A fitted model's guesses for known or invented materials

ML-DFT (r2SCAN) predicts that TaReN in Pnma, orthorhombic has a net magnetization of 0.000 μB/atom.